Machine-learning estimates, not calculations

ML-estimated r2SCAN+rVV10 gives WB(112) [I4_1/amd] on a Pd16S7(110) [I-43m] substrate a work of separation per unit area of 3.13 J m⁻². ML-estimated r2SCAN+rVV10 predicts that PdAs2(100) [Pa-3] on a Ni3P(110) [I-4] substrate has a work of separation per unit area of 1.97 J m⁻². ML-estimated r2SCAN+rVV10 gives MoB(001) [I4_1/amd] on a W(110) [Im-3m] substrate a work of separation per unit area of 6.03 J m⁻². ML-estimated r2SCAN+rVV10 predicts that P63/mmc Pm(0001) on Pnma Ru2Si(001) has a work of separation per unit area of 3.71 J m⁻². ML-estimated r2SCAN+rVV10 predicts that Ibam V6Si5(110) on P-3m1 Ho2O2Se(01-11) (remark: this method failed a lab check: work of separation) has a work of separation per unit area of 1.57 J m⁻². ML-estimated r2SCAN+rVV10 predicts that PdGe(101) [Pnma] on a NiFe2O4(100) [Imma] [spinel (110)] substrate (remark: this method failed a lab check: work of separation) has a work of separation per unit area of 1.61 J m⁻². ML-estimated r2SCAN+rVV10 gives Pm-3n Nb3Pt(100) on Im-3m Na(100) a work of separation per unit area of 1.45 J m⁻². ML-estimated r2SCAN+rVV10 predicts that ScSb(100) [Fm-3m] on a NiS(11-20) [R3m] substrate has a work of separation per unit area of 1.19 J m⁻². ML-estimated r2SCAN+rVV10 gives Rh(111) [Fm-3m] on a MoO2(101) [P4_2/mnm] substrate a work of separation per unit area of 2.57 J m⁻². ML-estimated r2SCAN+rVV10 gives Co(110) [Fm-3m] on a Sn2S3(001) [Pnma] substrate (remark: this method failed a lab check: work of separation) a work of separation per unit area of 2.07 J m⁻². ML-estimated r2SCAN+rVV10 predicts that SrHCl(001) [P4/nmm] on an AlGaAs2(100) [P-4m2] [zincblende (110)] substrate has a work of separation per unit area of 0.2 J m⁻². ML-estimated r2SCAN+rVV10 gives TiSi(210) [Pnma] on a Co(100) [Fm-3m] substrate a work of separation per unit area of 4.56 J m⁻². ML-estimated r2SCAN+rVV10 gives B13C2(01-12) [R-3m] on a Ra(110) [Im-3m] substrate a work of separation per unit area of 2.25 J m⁻². ML-estimated r2SCAN+rVV10 predicts that Pnma Ir2Si(001) on P-6m2 WC(10-10) has a work of separation per unit area of 4.23 J m⁻². ML-estimated r2SCAN+rVV10 gives Pd4Se(100) [P-42_1c] on a GaAs(110) [F-43m] substrate (remark: this method failed a lab check: work of separation) a work of separation per unit area of 2.35 J m⁻². ML-estimated r2SCAN+rVV10 predicts that I4/mcm CoSn2(110) on Im-3m Ta(111) has a work of separation per unit area of 3.97 J m⁻². ML-estimated r2SCAN+rVV10 predicts that Cr5B3(101) [I4/mcm] on a ZrTe(10-10) [P-6m2] substrate has a work of separation per unit area of 1.91 J m⁻². ML-estimated r2SCAN+rVV10 predicts that Pb(001)/W-terminated WC(0001) (remark: this method has passed no lab check, and failed one on pairs that react) has an interface separation energy of 2.44 J m⁻². ML-estimated r2SCAN+rVV10 gives Im-3m W(110) on I4/mmm Ca4As2O(001) (remark: this method failed a lab check: work of separation) a work of separation per unit area of 1.5 J m⁻². ML-estimated r2SCAN+rVV10 gives Fm-3m AcH2(111) on I41/amd CaCrO4(100) (remark: this method failed a lab check: work of separation) a work of separation per unit area of 2.45 J m⁻². ML-estimated r2SCAN+rVV10 gives LaMg(100) [Pm-3m] on a LaTe(100) [Fm-3m] substrate a work of separation per unit area of 1.05 J m⁻². ML-estimated r2SCAN+rVV10 predicts that Pm-3n V3Si(100) on Pnma MoGe2(001) has a work of separation per unit area of 4.4 J m⁻². ML-estimated r2SCAN+rVV10 gives NbRu(101) [P4/mmm] on a MgBr2(0001) [P-3m1] substrate (remark: this method failed a lab check: work of separation) a work of separation per unit area of 0.34 J m⁻². ML-estimated r2SCAN+rVV10 predicts that Fm-3m Ag(100) on F-43m CuCl(110) (remark: this method failed a lab check: work of separation) has a work of separation per unit area of 0.87 J m⁻².